Calculated results with some random noise added

quartz (silica) (space group P3<sub>2</sub>21), nearest-neighbor Mg<sub>Si</sub>–H<sub>i</sub> pair; approximate HSE06 hybrid DFT (remark: Mg_Si–H_i(-3) is lower with its parts further apart; the host may rearrange around Mg_Si–H_i(-3); Mg_Si–H_i(-3) may not be converged); (1−/3−) transition level above the valence band 7.79 eV
wurtzite zinc oxide, nearest-neighbor v<sub>Zn</sub>–H<sub>i</sub> pair; approximate HSE06 hybrid DFT; pair binding energy (positive if bound) for (v<sub>Zn</sub>–H<sub>i</sub>)[0] formed from v<sub>Zn</sub>[1−] + H<sub>i</sub>[1+] 2.1 eV
cubic yttria (space group Ia-3), nearest-neighbor Si<sub>Y</sub>–H<sub>i</sub> pair; approximate HSE06 hybrid DFT (remark: Si_Y–H_i(-2) has rearranged away from the named sites; some electrons of Si_Y(-2) may be the host's own); pair binding energy (positive if bound) for E<sub>F</sub> at the CBM -0.53 eV
alpha-Al2O3 (space group R-3c), Hf on Al's site next to Zn on Al's site; approximate HSE06 hybrid DFT; (0/1−) acceptor level above the valence band 7.74 eV
wurtzite gallium nitride (space group P6<sub>3</sub>mc), Be<sub>i</sub> migration, 2+ charge state; approximate HSE06 hybrid DFT; ΔE<sub>m</sub> for migration in the (0 0 1) plane 0.5 eV
HfSiO<sub>4</sub> (hafnium silicate) (space group I4<sub>1</sub>/amd), nearest-neighbor N<sub>O</sub>–Ti<sub>Hf</sub> pair; approximate HSE06 hybrid DFT (remark: N_O–Ti_Hf(+5) may not be converged; the host may rearrange around N_O–Ti_Hf(+5); N_O(+5) may not be converged; the host may rearrange around N_O(+5)); pair binding energy (positive if bound) for (N<sub>O</sub>–Ti<sub>Hf</sub>)[5+] formed from N<sub>O</sub>[5+] + Ti<sub>Hf</sub>[0] 0.39 eV
hexagonal boron nitride (space group P6<sub>3</sub>/mmc), Ta<sub>i</sub> migration, 2+ charge state, unpaired electrons: 3; approximate HSE06 hybrid DFT; ΔE<sub>m</sub> for migration in the (0 0 1) plane 1.68 eV
wurtzite aluminum nitride, nearest-neighbor B<sub>Al</sub>–Be<sub>Al</sub> pair; approximate HSE06 hybrid DFT (remark: the host may rearrange around B_Al–Be_Al(+1)); pair binding energy (positive if bound) for (B<sub>Al</sub>–Be<sub>Al</sub>)[1+] formed from B<sub>Al</sub>[1+] + Be<sub>Al</sub>[0] -0.15 eV
zincblende gallium phosphide (space group F-43m), Mn<sub>i</sub> migration, neutral charge state, unpaired electrons: 3; approximate HSE06 hybrid DFT; migration barrier in all three dimensions 0.42 eV
4H-SiC (space group P63mc), N on C's site next to interstitial N; approximate HSE06 hybrid DFT; (2+/1+) double donor level above the valence band -0.07 eV
monoclinic zirconium dioxide, nearest-neighbor Ga<sub>Zr</sub>–Sr<sub>Zr</sub> pair; approximate HSE06 hybrid DFT (remark: the host may rearrange around Ga_Zr–Sr_Zr(0); the host may rearrange around Sr_Zr(0)); pair binding energy (positive if bound) for (Ga<sub>Zr</sub>–Sr<sub>Zr</sub>)[0] formed from Ga<sub>Zr</sub>[0] + Sr<sub>Zr</sub>[0] 1.36 eV
bixbyite indium(III) oxide (space group Ia-3), Sb<sub>i</sub> migration, 3+ charge state; approximate r2SCAN meta-GGA (remark: In r2SCAN a form with the displaced host atom further from the guest, or the host further rearranged, lies up to 0.4 eV below the lowest compact form); migration barrier in all three dimensions 1.37 eV
InGaZnO<sub>4</sub> (IGZO) (space group P2/m), nearest-neighbor Sn<sub>In</sub>–v<sub>Ga</sub> pair, an ordered alloy; approximate HSE06 hybrid DFT (remark: the host may rearrange around v_Ga(0); v_Ga can rearrange into a lower defect); pair binding energy (positive if bound) for neutral pair from neutral constituents 1.13 eV
tetragonal tin monoxide, nearest-neighbor v<sub>Sn</sub>–v<sub>Sn</sub> pair; approximate HSE06 hybrid DFT (remark: the host may rearrange around v_Sn–v_Sn(-2)); pair binding energy (positive if bound) for neutral pair from neutral constituents -0.15 eV
monoclinic HfO2 (space group P21/c), Al on Hf's site next to La on Hf's site; approximate HSE06 hybrid DFT; pair binding energy (positive if bound) for (Al<sub>Hf</sub>–La<sub>Hf</sub>)[2−] formed from Al<sub>Hf</sub>[1−] + La<sub>Hf</sub>[1−] 0.75 eV
zincblende boron arsenide (space group F-43m), W<sub>i</sub> migration, neutral charge state; approximate r2SCAN meta-GGA (remark: In r2SCAN the search met a form with two or more host atoms on other elements' sites, 2.8 eV under the path's top); migration barrier in all three dimensions 3.03 eV